Formula  Space group  Theory  Remark  Result
bilayer CrPS3  -  ML-r²SCAN+rVV10  this method failed a lab check  W_sep 0.270 J/m^2
(201) monoclinic EuAl5Cu6SbS13 surface  P2_1/m  an ML model of the study of adsorption in HSE06+D4 (starting from r²SCAN's structures)  -  S adsorption energy (HSE06+D4) -0.50 eV
orthorhombic LuMoO3  Pnma  ML-HSE  -  electronic dielectric constant 5.26
tetragonal Na4MnH6F  I-4m2  ML-r²SCAN+U+rVV10  -  hole mass 7.6 mₑ